Surrogate-model predictions

cubic BaNbO3(110) grown on body-centered cubic K(100) by surrogate r²SCAN+rVV10 => ideal work of separation (W_sep) 0.49 J m-2
orthorhombic IrGe(011) grown on hexagonal LiPd(0001) by surrogate r²SCAN+rVV10 => ideal work of separation (W_sep) 2.55 J m-2
cubic Co2MnSi(110) grown on orthorhombic perovskite YScO3(001) by surrogate r²SCAN+rVV10 (remark: this method failed a lab check: work of separation) => ideal work of separation (W_sep) 1.74 J m-2
Al3Sc(111) on a TaC(110) substrate by surrogate r²SCAN+rVV10 (remark: this method has passed no lab check, and failed one on pairs that react) => separation work 3.65 J m-2
trigonal Ti3O(0001) grown on orthorhombic P(010) by surrogate r²SCAN+rVV10 (remark: this method failed a lab check: work of separation) => ideal work of separation (W_sep) 3.33 J m-2
cubic Laves phase MgCu2(110) grown on orthorhombic CoGe2(201) by surrogate r²SCAN+rVV10 => ideal work of separation (W_sep) 2.6 J m-2
cubic TbHg(111) grown on cubic HfRu(110) by surrogate r²SCAN+rVV10 => ideal work of separation (W_sep) 3.01 J m-2
body-centered cubic V(111) grown on orthorhombic V2B3(111) by surrogate r²SCAN+rVV10 => ideal work of separation (W_sep) 4.99 J m-2
tetragonal BaMoO4(101) grown on orthorhombic SrZnO2(001) by surrogate r²SCAN+rVV10 => ideal work of separation (W_sep) 0.84 J m-2
hexagonal PtSn(10-11) grown on L21 Co2MnSn(100) by surrogate r²SCAN+rVV10 => ideal work of separation (W_sep) 3.68 J m-2
A15 Nb3Te(111) grown on tetragonal PbTiO3(100) by surrogate r²SCAN+rVV10 (remark: this method failed a lab check: work of separation) => ideal work of separation (W_sep) 2.37 J m-2
α-V3S(101) grown on tetragonal Nb3Si2(110) by surrogate r²SCAN+rVV10 => ideal work of separation (W_sep) 4.2 J m-2
CoAl(110) on a VB(111) substrate by surrogate r²SCAN+rVV10 (remark: this method has passed no lab check, and failed one on pairs that react) => separation work 4.55 J m-2
hexagonal Zr(10-10) grown on C49 ZrSi2(021) by surrogate r²SCAN+rVV10 => ideal work of separation (W_sep) 3.56 J m-2
cubic CoSi2(111) grown on L12 NbRh3(100) by surrogate r²SCAN+rVV10 => ideal work of separation (W_sep) 4.39 J m-2
tetragonal Mo2B(101) grown on hexagonal MoSe2(0001) by surrogate r²SCAN+rVV10 (remark: this method failed a lab check: work of separation) => ideal work of separation (W_sep) 1.36 J m-2
orthorhombic Zn2SnO4(010) [spinel (110)] grown on cubic ZnSe2(110) by surrogate r²SCAN+rVV10 => ideal work of separation (W_sep) 0.98 J m-2
hexagonal YB2(10-11) grown on cubic LaH2(111) by surrogate r²SCAN+rVV10 => ideal work of separation (W_sep) 1.57 J m-2
Fm-3m Au(111) on P4/mmm CoPt(101) by surrogate r²SCAN+rVV10 => ideal work of separation (W_sep) 2.78 J m-2
B2 NdCd(100) grown on B32 LiGa(111) by surrogate r²SCAN+rVV10 => ideal work of separation (W_sep) 1.65 J m-2
hexagonal V2AlC(0001) grown on cubic Laves phase PrMg2(111) by surrogate r²SCAN+rVV10 => ideal work of separation (W_sep) 2.84 J m-2
cubic NbC(100) grown on tetragonal GeO2(100) by surrogate r²SCAN+rVV10 (remark: this method failed a lab check: work of separation) => ideal work of separation (W_sep) 1.3 J m-2
hexagonal ZnS(0001)B grown on rhombohedral Sb2Te2Se(0001) by surrogate r²SCAN+rVV10 => ideal work of separation (W_sep) 0.25 J m-2
P63/mmc Be(10-10) on Pm-3m ScAl3(111) by surrogate r²SCAN+rVV10 => ideal work of separation (W_sep) 2.58 J m-2